Machine-learning estimates, not calculations

CaMg2N2(10-11) (P-3m1) with a SrMg(110) (Pm-3m) overlayer by ML-r2SCAN+rVV10 (remark: this method failed a lab check: work of separation) => work of separation 0.79 J/m²
CuSe2(101) (Pnnm) with a RuO2(100) (P4_2/mnm) overlayer by ML-r2SCAN+rVV10 => work of separation 0.62 J/m²
Pbcn MgNb2O6(100) on Pnma LaRhO3(110) by ML-r2SCAN+rVV10 => work of separation 2.58 J/m²
Pm-3m TmAu(110) on Fm-3m PrH2(111) by ML-r2SCAN+rVV10 => work of separation 1.53 J/m²